{"formula": "melt-quenched amorphous GeSeS (atomic ratio Ge:Se:S = 14:29:57)", "xc": "ML-r2SCAN+D3", "remark": "a learned potential made the glass", "per-atom formation energy [eV atom⁻¹]": -0.04}
{"formula": "Br6 Cs2 Li1 Rh1", "sg": "P-3m1", "case": "neutral Br monovacancy (V_{Br}), in the bromine-rich limit", "xc": "ML-r2SCAN+rVV10", "formation enthalpy [eV]": 2.10}
{"formula": "C6H13Br3O9S2", "sg": "P-1", "xc": "ML-hybrid DFT (HSE06)", "estimated bandgap energy [eV]": 5.09}
{"formula": "Zn2Ga7Cu23IrAu21", "sg": "P4/mbm", "case": "(301) surface", "xc": "ML-DFT (r2SCAN)", "E_vac − E_F [eV]": 4.86}